At the ML-r2SCAN meta-GGA level, monoclinic Na6Hf2S7 (C2/c, #15) shows a C13 of 25 GPa. At the ML-r2SCAN meta-GGA level, hexagonal BaAl2O4 (P63, #173) shows a C13 of 59 GPa. According to ML-r2SCAN+U, orthorhombic LaMnF6 (Pnma, #62) has a C13 of 49 GPa. According to ML-r2SCAN+U, trigonal Mn4Cu15Ge2O30 (P-3, #147) has a C13 of 116 GPa. At the ML-r2SCAN meta-GGA level, DyPdGe (P-62m) shows a C13 of 90 GPa. At the ML-r2SCAN meta-GGA level, tetragonal Y2Pt3CuGa4 (P-4m2, #115) shows a C13 of 123 GPa. According to ML-r2SCAN+rVV10, triclinic Sn16H12Mn3N2O16 (P-1, #2) has a C13 of 18 GPa. At the ML-r2SCAN meta-GGA level, monoclinic Cr(BF4)F2 (P21/m, #11) shows a C13 of 23 GPa. According to ML-r2SCAN+rVV10, monoclinic C10H8Br2CdI2O2 (P21/c, #14) has a C13 of 9 GPa. At the ML-r2SCAN meta-GGA level, tetragonal LaPt2Si2 (I4/mmm, #139) shows a C13 of 124 GPa. According to ML-r2SCAN+rVV10, orthorhombic RbCaBr3 (Pnma, #62) has a C13 of 16 GPa. At the ML-r2SCAN+rVV10 level, orthorhombic TlPd2Cl5 (Pnma, #62) shows a C13 of 14 GPa. According to ML-r2SCAN meta-GGA, tetragonal HfRh5As (P4/mmm, #123) has a C13 of 169 GPa. At the ML-r2SCAN meta-GGA level, hexagonal Eu2Nb2BiO10 (P63/mmc, #194) shows a C13 of 84 GPa. According to ML-r2SCAN meta-GGA, CaMg4GeF12 (P4/n) has a C13 of 57 GPa. At the ML-r2SCAN meta-GGA level, Lu2Mn(SO4)2(WO3)2 (P-1) shows a C13 of 57 GPa. According to ML-r2SCAN+rVV10, rhombohedral Ac4Se3 (R-3m, #166) has a C13 of 38 GPa. According to ML-r2SCAN+rVV10, tetragonal Y4BiTe3 (I4/mmm, #139) has a C13 of 31 GPa. At the ML-r2SCAN meta-GGA level, rhombohedral PtPdS2 (R-3m, #166) shows a C13 of 90 GPa. At the ML-r2SCAN meta-GGA level, monoclinic CsAg(NO3)2 (P21/c, #14) shows a C13 of 17 GPa. At the ML-r2SCAN meta-GGA level, hexagonal SrPd6Zn4 (P-6m2, #187) shows a C13 of 97 GPa. At the ML-r2SCAN+rVV10 level, tetragonal Nb2V4Te4Pb2S9 (P4/nmm, #129) shows a C13 of 17 GPa. At the ML-r2SCAN meta-GGA level, orthorhombic CaLaTm4Co2 (Amm2, #38) shows a C13 of 28 GPa. According to ML-r2SCAN meta-GGA, PuMnRh6Au (Cm) has a C13 of 135 GPa.